Surrogate-model predictions for materials that may not exist

1. monolayer ZrS2 on ZrSiTe: ML-r2SCAN+rVV10 unrelaxed work of separation W_sep 0.26 J/m2
2. tetragonal TaAs(001) contact to trigonal SrZn2As2(0001): ML-r2SCAN+rVV10 with HSE06 band edges (remark: this method failed a lab check) electron barrier height 0.44 eV
3. BL MnSe2: ML-r2SCAN+rVV10 (remark: this method failed a lab check) work of adhesion (Wad) 0.316 J/m2
4. Zr3Pd/a-ZrO2 gate stack: ML-DFT-r2SCAN (remark: a learned potential made the glass) unrelaxed work of separation 3.96 J/m2
5. interface of Zn0.25Cd0.3125Hg0.4375S with SiGe (Ge fraction 0.5), coherently strained to (001)-oriented Si0.75Ge0.25: ML-HSE06 + spin-orbit coupling (remark: this method failed a lab check) VBO (first layer − the second layer) -1.00 eV
6. amorphous Si60Ge15Te25: ML-r2SCAN+rVV10 (remark: a learned potential made the glass) elastic modulus (E) 60 GPa
7. Mg2O3Zn(0001) surface (P-3m1), from the bulk band edges: ML-DFT-r2SCAN IP 5.51 eV
8. AlGaN2(10-10) covered by VPd3: ML-DFT-r2SCAN interfacial energy σ 1.50 J/m2
9. CaHo2PbSn6Ti2 (C2/m): ML-DFT-r2SCAN Drude plasma energy ħΩ_p 2.91 eV
10. Hf3Hg2Pd (Cmmm): ML-DFT-r2SCAN predicted bandgap energy 0.00 eV
11. Au2Mg6NiSr8W (Cmcm): ML-DFT-r2SCAN predicted bandgap energy 0.00 eV
12. MoN on Si(111): ML-r2SCAN with HSE06 band edges (remark: this method failed a lab check) electron barrier height 0.43 eV